ML-DFT-r2SCAN predicts that Bi1 K1 O2 (C2/c) has an electronic polarisability of 9.0 Å³ per formula unit. ML-DFT-HSE06 gives Fe2 S1 Te3 Zn2 (P$\bar{4}$m2) an electronic polarisability of 32.5 Å³ per formula unit. ML-DFT-r2SCAN predicts that Ga4 Ge1 O8 (C2/m) has an electronic polarisability of 15.6 Å³ per formula unit. ML-r²SCAN+U and HSE06 gives Ni1 O12 Sb2 Sr6 (C2/m) an electronic polarisability of 33.9 Å³ per formula unit.